Machine-learning estimates, not calculations

crystal  case  theory  E$_{bind}$ (positive if bound) for neutral defects [eV]
CuAu-type InGaAs$_{2}$  ($\mathrm{Si_{As}}$–$\mathrm{Ti_{Ga}}$) defect complex, an ordered alloy  ML-predicted HSE06 hybrid DFT  1.08